Estimates, from a fitted model

Columns: ML-estimated energy gap [eV]; ML-estimated thermal conductivity [W/(m K)]
K₂SnBr₅.₂I₀.₈: 2.21, 0.480
Rb₂Cu₂PtBr₈: 1.33, 0.61
Sn₂H₁₈C₆S: 4.29, 2.03
Al0.08Ga0.92As: 1.51, 13.9
BaZn₂S₃ (Cc, no. 9): 3.39, 1.51
Cr4AlCuSe8: 1.04, 2.04
B6As0.4Bi0.6: 2.39, 27.6
Dy₁₂Ge₃Te₁₂MoO₁₄: 0.77, 1.37